Machine-learning estimates for real and hypothetical materials (not calculations)

Task: estimate the ML-HSE06 result for Cs7TlAu4I4 (space group R3m).
Answer: estimated band gap 2.58 eV

Q: What does ML-HSE06 give for Li2CoSn3O8 (space group P1)?
A: The estimated band gap is 2.82 eV.